These calculated values have been blurred a little, so none is exact.

For Sr_La-Sr_La in rhombohedral perovskite AlLaO3, the E_bind (positive if bound) for (Sr_La–Sr_La)′′ from Sr_La′ + Sr_La′ at the approximate PBE0 level of theory is about 0.25 eV.
At the approximate HSE06 level, the E_bind (positive if bound) for (La_Zr–W_Hf)′′′′′ from La_Zr′ + W_Hf′′′′ for W_Hf-La_Zr in ordered Hf0.5Zr0.5O2 (Pc, modeled as an ordered alloy) (remark: some electrons of La_Zr–W_Hf(-5) may be the host's own; La_Zr–W_Hf(-5) may not be converged; some electrons of W_Hf(-4) may be the host's own) is about -0.03 eV.
The short answer is that the approximate HSE06 E_bind (positive if bound) for neutral pair from neutral constituents for S_O-C_O in monoclinic HfO2 (P21/c) (remark: a level of C_O–S_O may be missing) is 2.17 eV.
Entry for the Al-on-Si defect in atomic layer 4 (site 3, next to 4 Si atoms) of the Si/amorphous Ti0.50Si0.50 junction, wide sample 3: approximate r2SCAN (VASP, relaxed) ΔSBH for electrons = 0.13 eV.
Note on interstitial molybdenum (Mo_i) diffusion in zircon-type ZrSiO4 (I41/amd, doubly positive, unpaired electrons: 2): Em along [0 0 1] with approximate HSE06 is about 1.33 eV.
With approximate HSE06, the energy difference ΔE (As site in the bulk-like region of GaAs minus main interfacial site) for phosphorus substituted for arsenic at the interface of Al0.5Ga0.5As grown on GaAs(001) (incorporated dose: 1.56x10^14 at/cm2) is about 0.1 eV.
For a system consisting of the In-on-Si defect in atomic layer 2 (site 1, next to 4 Si atoms) of the Si/amorphous Ti0.33Si0.67 junction, sample 2, the approximate r2SCAN (VASP, relaxed, force limit: 0.01, spin orbit: False) ΔSBH for electrons is about 0.09 eV.
Estimated Em along [0 0 1] for interstitial ruthenium (Ru_i) diffusion in α-quartz GeO2 (P3121, singly positive, unpaired electrons: 3) (approximate HSE06): about 0.54 eV.
Going by approximate r2SCAN, the charge-state transition level (0/1-) referenced to the VBM for V_O-Zr_Y in C-type Y2O3 should be about 4.13 eV.
Applied to B on Ge's site next to P on Ge's site in diamond-cubic Ge (Fd-3m), approximate HSE06 gives the E_bind (positive if bound) for neutral pair from neutral constituents as 0.88 eV.
Approximate r2SCAN predicts the impurity-vacancy binding energy (positive for attraction) for migration of the Sn_Ta–V_Ta pair in bcc Ta (Im-3m) to be 0.4 eV.
The hole tunneling barrier for the a-Hf0.7Ge0.3O1.45N0.36–4H-SiC interface (remark: a learned potential made the glass), according to approximate r2SCAN with hybrid band edges, is 1.1 eV.
Note on α-CaF2(110) deposited on cubic Co3O4(110): CBO (CaF2 relative to Co3O4) with approximate r2SCAN+rVV10 with HSE06 band edges is about 2.41 eV.
Within approximate r2SCAN, the charge-state transition level (4+/3+) referenced to the VBM for Cl_O-C_O in alpha-Al2O3 (remark: C_O–Cl_O(+4) may not be converged; the host may rearrange around C_O–Cl_O(+3); the host may rearrange around C_O–Cl_O(+4)) comes to about 1.19 eV.
